Estimated by a model fitted to DFT

| Compound | Theory | Remark | Separation work [J m⁻²] |
|---|---|---|---|
| hexagonal Ru(0001)/cubic La(111) interface | surrogate r²SCAN+rVV10 | - | 3.77 |
| orthorhombic Ag2BaSnSe4(001)/tetragonal SrMoO4(112) interface | surrogate r²SCAN+rVV10 | - | 0.73 |
| tetragonal AuI(001)/orthorhombic FeAs2(010) interface | surrogate r²SCAN+rVV10 | - | 0.25 |
| I4/mcm Co2B(211) on Fm-3m SrO(100) | surrogate r²SCAN+rVV10 | this method failed a lab check: work of separation | 1 |